Surrogate-model predictions

| compound | theory | work of separation W_sep [J m-2] |
|---|---|---|
| Al(100) on Ni3P(100) | ML-predicted r2SCAN+rVV10 | 3.2 |
| PdGa(100) on Mo2N(001) | ML-predicted r2SCAN+rVV10 | 2.5 |